Surrogate-model predictions

Calculations on tetragonal MgF₂(110)/Nowotny–Juza LiZnN(100) with ML-estimated r²SCAN+rVV10 yield an ideal work of separation of 0.6 J/m2.

With ML-estimated r²SCAN+rVV10, we obtain for orthorhombic CaSnO₃(010)/tetragonal ZnSnP₂(100) an ideal work of separation of 1.01 J/m2.

With ML-estimated r²SCAN+rVV10, we obtain for inverse perovskite Ti₃InN(100)/hexagonal NaO(10-10) (remark: this method failed a lab check: work of separation) an ideal work of separation of 4.35 J/m2.

With ML-estimated r²SCAN+rVV10, we obtain for I41md NbP(101) on Pbam Pb3O4(100) (remark: this method failed a lab check: work of separation) an ideal work of separation of 2.79 J/m2.

With ML-estimated r²SCAN+rVV10, we obtain for NaCl-type HgPo(100)/tetragonal BiOI(001) (remark: this method failed a lab check: work of separation) an ideal work of separation of 0.22 J/m2.

With ML-estimated r²SCAN+rVV10, we obtain for tetragonal Sn(100)/cubic YbHg(110) an ideal work of separation of 1.72 J/m2.

With ML-estimated r²SCAN+rVV10, we obtain for cubic Nb₃Sn(110)/tetragonal TiAl₃(001) an ideal work of separation of 3.96 J/m2.

With ML-estimated r²SCAN+rVV10, we obtain for monoclinic CoGe(001)/chalcopyrite CaGeN₂(001) (remark: this method failed a lab check: work of separation) an ideal work of separation of 2.39 J/m2.

With ML-estimated r²SCAN+rVV10, we obtain for rhombohedral Ga₃PO₇(11-20)/cubic Rb₂PtCl₆(100) an ideal work of separation of 0.45 J/m2.

Calculations on a Ni(001)/polar orthorhombic hafnia-structured HfO₂(110) stack with ML-estimated r²SCAN+rVV10 (remark: this method failed a lab check: a work of adhesion's change between two substrates) yield an ideal work of separation of 2.22 J/m2.

Calculations on a Sn(100)/N-ended Ta₂N(−12−11) stack with ML-estimated r²SCAN+rVV10 (remark: this method has passed no lab check, and failed one on pairs that react) yield an ideal work of separation of 1.84 J/m2.

With ML-estimated r²SCAN+rVV10, we obtain for Im-3m Li(110) on P-3m1 Sm2O2S(01-11) (remark: this method failed a lab check: work of separation) an ideal work of separation of 1.28 J/m2.

With ML-estimated r²SCAN+rVV10, we obtain for cubic ThN(111)/orthorhombic KO(110) (remark: this method failed a lab check: work of separation) an ideal work of separation of 2.59 J/m2.

Calculations on tetragonal Pr₂O₂Te(103)/hexagonal SrP(10-10) with ML-estimated r²SCAN+rVV10 yield an ideal work of separation of 1 J/m2.

Calculations on body-centered cubic Mo(100)/CrB-type NiB(010) with ML-estimated r²SCAN+rVV10 yield an ideal work of separation of 3.84 J/m2.

With ML-estimated r²SCAN+rVV10, we obtain for tetragonal TaO₂(110)/body-centered cubic W(100) an ideal work of separation of 2.79 J/m2.